ML-DFT-r2SCAN predicts that amorphous Y74P18Ti8 (remark: a learned potential made the glass; the modulus is about 15% above a fully relaxed glass's) has a Young's modulus of 55 GPa.
ML-DFT-r2SCAN gives a-Fe$_{41}$Co$_{47}$B$_{12}$ (remark: a learned potential made the glass; the modulus is about 15% above a fully relaxed glass's) a Young's modulus of 164 GPa.
ML-r2SCAN+rVV10 gives amorphous Sn40Ga37In23 oxide (remark: a learned potential made the glass) a Young's modulus of 123 GPa.
ML-r2SCAN+rVV10 gives amorphous In34Sn33Si19Ga14 oxide (remark: a learned potential made the glass) a Young's modulus of 105 GPa.
ML-r2SCAN+rVV10 predicts that non-crystalline Ge$_{25}$Te$_{42}$Se$_{33}$ (remark: a learned potential made the glass) has a Young's modulus of 17 GPa.
ML-r2SCAN+rVV10 predicts that non-crystalline 32.2In$_2$O$_3$–47MgO–18.8SnO$_2$–2Li$_2$O (mol%) (remark: a learned potential made the glass) has a Young's modulus of 117 GPa.
ML-r2SCAN+rVV10 predicts that non-crystalline Ge$_{39}$Te$_{32}$S$_{29}$ (remark: a learned potential made the glass) has a Young's modulus of 24 GPa.
ML-r2SCAN+rVV10 gives amorphous W59Mo41 at 2.411 g/cm³ (remark: a learned potential made the glass) a Young's modulus of 244 GPa.
ML-r2SCAN+rVV10 predicts that non-crystalline Si$_{0.53}$Al$_{0.47}$O$_{0.792}$N$_{0.648}$ (remark: a learned potential made the glass) has a Young's modulus of 175 GPa.
ML-r2SCAN+rVV10 predicts that amorphous Sb17Ag24Se59 (remark: a learned potential made the glass) has a Young's modulus of 27 GPa.
ML-r2SCAN+rVV10 predicts that non-crystalline Ba$_{22}$O$_{56}$Te$_{22}$ (remark: a learned potential made the glass) has a Young's modulus of 31 GPa.
ML-r2SCAN+rVV10 predicts that non-crystalline 58SiO$_2$–35BaO–7HfO$_2$ (mol%) (remark: a learned potential made the glass) has a Young's modulus of 57 GPa.